Estimates from a network trained on simulations for materials that may not exist (not calculations)

Sn4As2Se (No. 160)
functional: ML-r2SCAN+rVV10
incompressibility: 39 GPa

Tl (0001) on rock salt-structured LiCl (001)
functional: ML-r2SCAN+rVV10 with HSE06 band edges
ΦBn: 3.3 eV

ZrFe5Ge (No. 62)
functional: ML-PBEsol + SOC
ρ(300 K): 70 μΩ cm

YGa0.75Sc0.25O3/LaAl0.75Ga0.25O3 heterojunction grown on YGa0.75Sc0.25O3(001)
functional: an ML model of a dielectric-dependent hybrid + SOC
remark: this method failed a lab check
valence band step from LaAl0.75Ga0.25O3 to YGa0.75Sc0.25O3: -0.2 eV

BaZrO3/PbZr0.75Sn0.25O3 heterojunction grown on BaSnO3(001)
functional: an ML model of a dielectric-dependent hybrid + SOC
remark: this method failed a lab check
valence band step from PbZr0.75Sn0.25O3 to BaZrO3: -1.0 eV

In6C3N2 (No. 12), (001) surface plane
functional: ML-r2SCAN
work function: 3.9 eV

ScAu2 (I4/mmm)
functional: ML-PBEsol
formation energy per atom: -0.8 eV/atom

yttrium disilicide (YSi2) (No. 148)
functional: ML-r2SCAN
formation energy per atom: -0.5 eV/atom

R-3m LiPb(10-11) on Pna21 CdP2(100)
functional: ML-r2SCAN+rVV10 with HSE06 band edges
remark: this method failed a lab check
ΦBn: 1.0 eV

MnCN2 (I-42d), Cu on Mn's site
functional: ML-DD-RSH-CAM
remark: further charges may be stable
trap level Et − Ev (+1/0): 1.3 eV

Mn4CuPd3F24 (No. 161)
functional: ML-r2SCAN+U
mh: 6 mₑ

Rb2HTmCl6 (C2)
functional: ML-HSE06
optical permittivity ε_opt: 2.5

MgAl2O4 (100)/InN (10-10)
functional: ML-r2SCAN+rVV10
remark: this method failed a lab check
ideal work of separation (W_sep): 2.1 J m-2

a-As0.46Te0.35Ge0.19
functional: ML-r2SCAN
remark: a learned potential made the glass
static dielectric constant ε0: 20

amorphous Mg45Al29Si15Ti11 oxide
functional: ML-r2SCAN
remark: a learned potential made the glass
E_form: -3.0 eV/atom

MgGa2Cu2O6 (No. 2)
functional: ML-r2SCANh
remark: without LO-TO splitting
highest-frequency Γ mode without LO–TO splitting: 697 cm-1

amorphous SiO2/HfO2 with an oxide layer of 50% Sc and 50% V
functional: ML-r2SCAN
remark: a learned potential made the glass; this method failed a lab check; the HfO2 is largely crystalline
threshold-voltage change (ΔVTH): -0.16 V

Cs3GdHgF8 (No. 4)
functional: ML-r2SCAN
remark: without LO-TO splitting
highest-frequency Γ mode without LO–TO splitting: 464 cm-1

Tl2AgNbS4 (No. 70)
functional: ML-r2SCAN+rVV10
mh: 1.0 mₑ

PdAg3Au4 (No. 139), (110) surface plane
functional: an ML model of the study of adsorption in HSE06+D4 (starting from r2SCAN's structures)
energy of adsorption of fluorine from D4-corrected HSE06: 0.5 eV

Cd3TeS2 (Amm2), interstitial Te, in the growth that favours it most
functional: ML-r2SCAN+rVV10 with HSE06 band edges
remark: further charges may be stable
midgap formation energy: 1.9 eV

amorphous Sn2Ta2O9 on monolayer WS2
functional: ML-r2SCAN with hybrid band edges
remark: a learned potential made the glass; this method failed a lab check
conduction band step from WS2 to Sn2Ta2O9: -0.1 eV

K2Li2P9 (C2/m)
functional: ML-r2SCAN
remark: without LO-TO splitting
highest-frequency Γ mode without LO–TO splitting: 513 cm-1

AuLaRu2Ge2 (No. 65)
functional: ML-r2SCAN
incompressibility: 144 GPa

amorphous silicon magnesium zirconium oxide (Mg/(Si+Mg+Zr) = 0.18, Zr/(Si+Mg+Zr) = 0.1)
functional: ML-r2SCAN+rVV10
remark: a learned potential made the glass
E_form: -3.0 eV/atom

La4Pt3Zn (Pmm2), (111) surface
functional: ML-r2SCAN
work function: 2.9 eV

BaMgVF6 (No. 163)
functional: ML-HSE06
optical permittivity ε_opt: 2.1

PdSiO4 (No. 88)
functional: ML-HSE06
estimated energy band gap: 2.2 eV

SrMgAg2Zn2 (No. 164)
functional: ML-r2SCAN
incompressibility: 53 GPa

beta-iron disilicide, substitutional Mn impurity at the Si site
functional: ML-r2SCAN with HSE06 band edges
remark: further charges may be stable
trap level Et − Ev (+1/0): 0.4 eV

CsAlSn4Ge (Fdd2)
functional: ML-r2SCAN
formation energy per atom: -0.1 eV/atom

Ni2Zn3Ge (No. 227), (100) surface plane
functional: an ML model of the study of adsorption in HSE06 (starting from r2SCAN's structures)
adsorption energy E_ads of COOH calculated with the HSE06 hybrid functional: -1.1 eV